Estimated by a model fitted to DFT

monoclinic HfO2 (space group P21/c), Na-on-Hf substitution with Br on the O sublattice as its nearest neighbour by ML-estimated HSE06 (remark: shallow levels aren't counted) → +2/0 level, VBM-referenced 0.9 eV
β-Si3N4, O substituting for N paired with the Ga_Si substitutional defect at nearest-neighbour distance by surrogate HSE06 (remark: shallow levels aren't counted) → thermodynamic charge transition level (0/-2) from the valence band 4.66 eV
rhombohedral LaAlO3, complex of a carbon atom occupying a lanthanum site and scandium replacing a lanthanum atom by ML-HSE06 (remark: shallow levels aren't counted) → position of the +3/+2 level above the VBM 0.33 eV
β-Ga2O3 (space group C2/m), nearest-neighbour pair of F substituting for O and W occupying one Ga site by ML-predicted HSE06 (remark: shallow levels aren't counted) → +2/+1 ionization level above the VBM 2.98 eV